Rough figures, taken from calculations and perturbed at random.

The value we adopt for the approximate r2SCAN meta-GGA migration barrier for 3D percolation of interstitial F (F_{i}) diffusion in CoSi2 (cobalt disilicide) (Fm-3m, fluorite-type) (remark: The final single points moved r2SCAN's barrier by -0.30 eV, so it depends on the k-points, or on which electronic state a run finds) is 1.78 eV.
With approximate r2SCAN meta-GGA, the migration barrier for 3D percolation for interstitial Na (Na_{i}) diffusion in In2O3 (indium sesquioxide) (Ia-3, bixbyite, q=+1) is 1.38 eV.
This section concerns interstitial Cr (Cr_{i}) diffusion in Sc2O3 (scandium(III) oxide) (Ia-3, bixbyite, q=+3, unpaired electrons: 3) (remark: r2SCAN's barrier changed by -0.40 eV from the smaller supercell to the larger, so it may not be converged in the cell's size), whose migration barrier for 3D percolation in approximate r2SCAN meta-GGA is about 2.0 eV.
For the migration barrier in the (0 0 1) plane for N migration by the vacancy mechanism in SnO (P4/nmm, tetragonal, on O's site, paired with a vacancy of O, charge +1), the approximate HSE06 hybrid DFT value is 1.6 eV.
The migration barrier for 3D percolation for interstitial He (He_{i}) diffusion in SiC (carborundum) (F-43m, 3C, q=0), according to approximate r2SCAN meta-GGA, is about 1.71 eV.
Modelling interstitial Fe (Fe_{i}) diffusion in InP (indium(III) phosphide) (F-43m, zinc-blende, q=+2, unpaired electrons: 4) with approximate r2SCAN meta-GGA, one finds that the migration barrier for 3D percolation is 0.57 eV.
Evaluating the migration barrier for 3D percolation for migration of the Ta_{Ti}–Va_{Ti} pair in TiC (titanium monocarbide) (Fm-3m, rock-salt) (remark: The search reached its limit of time before it had tried every likely hop, so a lower path is likelier than usual; The C atoms round a vacancy of Ti can bond to each other in many ways, of which a search meets only some) with approximate r2SCAN meta-GGA gives about 6.61 eV.
Density functional theory with approximate r2SCAN meta-GGA puts the migration barrier for 3D percolation for migration of the Pt_{Ni}–Va_{Ni} pair in Ni (nickel) (Fm-3m, fcc) at about 1.8 eV.
The migration energy (Em) parallel to [0 0 1] obtained with approximate r2SCAN meta-GGA for interstitial Al (Al_{i}) diffusion in Si2N2O (disilicon dinitride oxide) (Cmc2_1, orthorhombic, q=+3) is about 0.8 eV.
Next is Br migration by the interstitial mechanism in C (Fd-3m, diamond-cubic, charge +1), where approximate r2SCAN meta-GGA puts the migration barrier for 3D percolation at about 5.79 eV.
Entry for interstitial Cl (Cl_{i}) diffusion in HfSiO4 (hafnium orthosilicate) (I4_1/amd, zircon-type, q=-1) (remark: In r2SCAN a form with the displaced host atom further from the guest, or the host further rearranged, lies up to 0.6 eV below the lowest compact form): approximate r2SCAN meta-GGA migration energy (Em) parallel to [0 0 1] = 0.4 eV.
Approximate HSE06 hybrid DFT | interstitial Sn (Sn_{i}) diffusion in LiTaO3 (lithium metatantalate) (R3c, rhombohedral, q=+4) (remark: In r2SCAN the search met a form with two or more host atoms on other elements' sites, 2.0 eV under the path's top) | migration barrier for 3D percolation | 3.93 eV
If approximate HSE06 hybrid DFT is used for interstitial Cr (Cr_{i}) diffusion in ordered Si0.5Ge0.5 (F-43m, ordered zinc-blende, q=+1, unpaired electrons: 5), the resulting migration barrier for 3D percolation is about 0.54 eV.
Evaluating the migration energy (Em) parallel to [0 0 1] for Pd migration by the interstitial mechanism in TiO2 (P42/mnm, rutile, charge +2) with approximate HSE06 hybrid DFT gives 0.49 eV.
Question: For Na migration by the interstitial mechanism in BAs (F-43m, zinc-blende, charge +1), what is the migration barrier for 3D percolation in approximate r2SCAN meta-GGA? Answer: 2.15 eV.
The predicted migration energy (Em) parallel to [0 0 1] for interstitial Ti (Ti_{i}) diffusion in Si2N2O (disilicon dinitride oxide) (Cmc2_1, orthorhombic, q=+2, unpaired electrons: 2), using approximate HSE06 hybrid DFT, is 1.3 eV.
